Crystal, Method, Remark, Dens. [g/cm3]
a-Si0.86B0.08Hf0.06O1.96, ML-r2SCAN+rVV10, a learned potential made the glass, 2.5
amorphous Na45Ca25Co20Ta10 oxide, ML-r2SCAN+rVV10, a learned potential made the glass, 4.1
amorphous Co0.38Ni0.28Ta0.09B0.25 alloy, ML-DFT (r2SCAN), a learned potential made the glass, 9.6
a-As0.51Se0.49, ML-r2SCAN+rVV10, a learned potential made the glass, 4.5
amorphous Fe0.47Co0.28B0.1P0.15 alloy, ML-DFT (r2SCAN), a learned potential made the glass, 7.4
a-Si0.28Sb0.42Te0.18Se0.12, ML-r2SCAN+rVV10, a learned potential made the glass, 5.0
amorphous Al81Ti11Si8 oxide, ML-r2SCAN+rVV10, a learned potential made the glass, 3.2
amorphous Ge61Se23Te16, ML-r2SCAN+rVV10, a learned potential made the glass, 5.1
a-Te0.6Y0.27Si0.13O1.865, ML-r2SCAN+rVV10, a learned potential made the glass, 5.1
a-Ge0.28Sb0.33Te0.39, ML-r2SCAN+rVV10, a learned potential made the glass, 5.8
a-Ge0.54As0.16Se0.3, ML-r2SCAN+rVV10, a learned potential made the glass, 4.9
a-Ga0.48Sn0.35Zn0.17O1.59, ML-r2SCAN+rVV10, a learned potential made the glass, 5.9
"amorphous silicon zirconium aluminum oxynitride (Zr/(Si+Zr+Al) = 0.21, Al/(Si+Zr+Al) = 0.08, N/(N+O) = 0.5)", ML-r2SCAN+rVV10, a learned potential made the glass, 3.4
amorphous Bi75Cr25 oxide, ML-r2SCAN+rVV10, a learned potential made the glass, 7.7
amorphous As27Bi8Se36Te29, ML-r2SCAN+rVV10, a learned potential made the glass, 5.1
a-Mg0.72Hf0.28O1.28, ML-r2SCAN+rVV10, a learned potential made the glass, 5.4
a-Ca0.38Si0.35Al0.27O1.485, ML-r2SCAN+rVV10, a learned potential made the glass, 2.8
"amorphous silicon aluminum oxynitride (Al/(Si+Al) = 0.25, N/(N+O) = 0.37)", ML-r2SCAN+rVV10, a learned potential made the glass, 2.8
amorphous Si2Te82Se16, ML-r2SCAN+rVV10, a learned potential made the glass, 5.5
a-Ba0.77Hf0.13Zr0.1O1.23, ML-r2SCAN+rVV10, a learned potential made the glass, 5.8
"amorphous silicon boron phosphorus oxynitride (B/(Si+B+P) = 0.34, P/(Si+B+P) = 0.11, N/(N+O) = 0.06)", ML-r2SCAN+rVV10, a learned potential made the glass, 2.2
a-Sn0.59Ga0.24In0.17O1.79, ML-r2SCAN+rVV10, a learned potential made the glass, 6.4
amorphous Al94Zr6 oxynitride with 51% N, ML-r2SCAN+rVV10, a learned potential made the glass, 3.3
a-Ge0.31Te0.6Se0.09, ML-r2SCAN+rVV10, a learned potential made the glass, 5.3